Neural-network predictions (not first-principles results).

formula; symmetry; method; phonon-limited resistivity at 300 K [μΩ cm]
CaScPd2; P4/mmm; ML-PBEsol; 8.6
MoZn; Cmcm; ML-PBEsol; 21.1
Ba15Y2InCu2Au9; P4/mmm; ML-r2SCAN; 83
ThRhAl2; Cmcm; ML-r2SCAN; 35.3
lutetium monotelluride (LuTe); Fm-3m; ML-r2SCAN; 50
Y7ThPb2N7; Pm-3m; ML-PBEsol + SOC; 31.6
Hf44Mg7TiBi16; P3m1; ML-r2SCAN; 115
ZrGa2; I41/amd; ML-r2SCAN; 20.7
Nb8C; P21; ML-PBEsol; 67
V2FeNi6; C2/m; ML-r2SCAN; 37.2
Sr2NiRhGe2; Ibam; ML-r2SCAN; 42.2
ScTi3Cr2C6; I4/mmm; ML-r2SCAN; 73
Mn5Si; P4/mcc; ML-PBEsol; 69
Na2NdAgBi; P-3m1; ML-r2SCAN; 70
Ba3Ir7B2; Pbcm; ML-r2SCAN; 64
ordered Hf0.75Zr0.25C; Pm-3m; ML-PBEsol + SOC; 15.6
HfTe3; Cmcm; ML-PBEsol + SOC; 39.7
V4SnAlC2; P-6m2; ML-r2SCAN; 21.7
Hf3Ni2Zn; P4/nmm; ML-r2SCAN; 48
Hf2TcIn; Fm-3m; ML-r2SCAN; 32.4
Y4AuGe8; Pmm2; ML-r2SCAN; 37.8
Zr3SiB5; P-62m; ML-PBEsol; 11.8
Nb8InSb; R-3m; ML-r2SCAN; 101
La3Au8Ge3; R3m; ML-r2SCAN; 125